* Fe(110) in contact with olivine-structured BeAl₂O₄(100): ML-r²SCAN+rVV10 with HSE06 band edges n-type SBH 4.7 eV
* Sb(0001) in contact with scheelite-structured SrMoO₄(001): ML-r²SCAN+rVV10 with HSE06 band edges n-type SBH 1.3 eV
* Fe(110) in contact with β-NaFeO2-structured LiGaO₂(100): ML-r²SCAN+rVV10 with HSE06 band edges n-type SBH 1.4 eV
* Al(111) in contact with ZrO₂(101) (tetragonal zirconia type): ML-r²SCAN+rVV10 with HSE06 band edges n-type SBH 1.2 eV